## rhombohedral NiMn₁₅O₃₂(0001) slab (R3̄m, no. 166)
ML-BEEF-vdW, on RPBE's structures results
H adsorption energy (BEEF-vdW): -1.1 eV

## Ba3As2P (P-62m), (10-10) surface
an ML model of the study of adsorption in HSE06 (starting from r²SCAN+rVV10's structures) results
O adsorption energy (HSE06): -0.3 eV

## monoclinic SiTeO₄(111̄) slab (P2₁/c, no. 14)
ML-RPBE results
ΔE_H (RPBE): 0.4 eV

## Zr3Tl (Pm-3m), (110) surface
ML-RPBE results
ΔE_OH* (RPBE): -2.0 eV

## Ca3Au2In3 (P-62m), (11-21) surface
ML-RPBE results
ΔE_C (RPBE): 3.6 eV

## rhombohedral SrCa₃SnGe(0001) slab (R3̄m, no. 166)
ML-BEEF-vdW, on RPBE's structures results
E_ads of OH (BEEF-vdW): -1.3 eV

## trigonal Ca₃Yb₃AlGe₇(112̄0) slab (P31m, no. 157)
ML-RPBE results
ΔE_H (RPBE): -0.3 eV

## orthorhombic Sc₃Cu₄Si₄(001) slab (Immm, no. 71)
ML-RPBE results
ΔE_O (RPBE): -2.0 eV

## orthorhombic Ni₆GaTe₂(010) slab (Cmmm, no. 65)
ML-RPBE results
ΔE_HCOO* (RPBE): 0.0 eV

## hexagonal Fe₂Re₂CN(0001) slab (P6₃/mmc, no. 194)
an ML model of the study of adsorption in HSE06+D4 (starting from r²SCAN's structures) results
adsorption energy of hydrogen from HSE06 with the D4 dispersion correction: -0.9 eV

## cubic ScTa₆₃N₆₄(111) slab (Fm3̄m, no. 225)
ML-RPBE results
ΔE_H (RPBE): -0.6 eV

## cubic Fe₂TiSn(100) slab (Fm3̄m, no. 225)
an ML model of the study of adsorption in HSE06+D4 (starting from r²SCAN's structures) results
E_ads of H₂O (HSE06+D4): -0.8 eV

## orthorhombic LaBiSnS₅(201) slab (Pnnm, no. 58)
an ML model of the study of adsorption in HSE06+D4 (starting from r²SCAN+rVV10's structures) results
adsorption energy of sulfur from HSE06 with the D4 dispersion correction: 0.2 eV

## fcc Ru(111) slab
ML-RPBE results
ΔE_C (RPBE): 1.5 eV

## rhombohedral CdAlAsSe(022̄1) slab (R3m, no. 160)
ML-RPBE results
ΔE_O (RPBE): 0.1 eV

## orthorhombic CaYGaGe(115) slab (Amm2, no. 38)
ML-RPBE results
ΔE_O (RPBE): -1.9 eV

## trigonal SmHfSbO₆(21̄1̄2) slab (P312, no. 149)
an ML model of the study of adsorption in HSE06 (starting from r²SCAN's structures) results
H adsorption energy (HSE06): -0.8 eV

## orthorhombic Mn₃Ga₈FeNi₆(100) slab (C222₁, no. 20)
ML-r2SCAN meta-GGA results
OOH adsorption energy using the regularized-restored SCAN (r²SCAN) functional: 3.1 eV

## orthorhombic Hf₂Cd₂Ni(110) slab (Pmn2₁, no. 31)
ML-r2SCAN meta-GGA results
energy of sulfur adsorption with the regularized-restored SCAN (r²SCAN) functional: -3.1 eV

## tetragonal MgHg₂As₂(100) slab (P4₂/nmc, no. 137)
ML-RPBE results
ΔE_O (RPBE): 0.6 eV

## tetragonal Fe₂CoIr₅(001) slab (I4/mmm, no. 139)
ML-RPBE results
ΔE_CO* (RPBE): -1.8 eV

## NCo2Sn (Fm-3m), (210) surface
ML-RPBE results
ΔE_H (RPBE): -0.3 eV

## orthorhombic NiC(110) slab (Cmcm, no. 63)
an ML model of the study of adsorption in HSE06+D4 (starting from r²SCAN's structures) results
adsorption energy of nitrogen from HSE06 with the D4 dispersion correction: 0.6 eV

## rhombohedral Y₃AsSe₆(0001) slab (R3̄m, no. 166)
ML-RPBE results
ΔE_H (RPBE): 0.9 eV

## tetragonal Cr₅Se₄(110) slab (I4/m, no. 87)
ML-r2SCAN meta-GGA results
energy of chlorine adsorption with the regularized-restored SCAN (r²SCAN) functional: -1.0 eV

## orthorhombic V₄Mo₃Fe(001) slab (Pmmm, no. 47)
ML-r2SCAN meta-GGA results
energy of hydrogen adsorption with the regularized-restored SCAN (r²SCAN) functional: -1.0 eV

## OsIr7Al8 (Pm-3m), (210) surface
ML-RPBE results
ΔE_CO* (RPBE): -2.0 eV

## hexagonal Lu₃Hf₂Sb₃(0001) slab (P6₃/mcm, no. 193)
ML-r2SCAN meta-GGA results
energy of fluorine adsorption with the regularized-restored SCAN (r²SCAN) functional: -3.4 eV

## monoclinic MoCr₂Pt₈(131) slab (C2/m, no. 12)
ML-RPBE results
ΔE_H (RPBE): -0.4 eV

## trigonal Th₃Ta₂GaNiPt₆(011̄3) slab (P3m1, no. 156)
ML-RPBE results
ΔE_OH* (RPBE): -1.7 eV

## triclinic Mg₃Sc₃Pt₅(122) slab (P1, no. 1)
ML-RPBE results
ΔE_CO* (RPBE): -1.1 eV

## Hf2Sc2Fe2In5 (P2/m), (10-1) surface
ML-RPBE results
ΔE_CO* (RPBE): -1.3 eV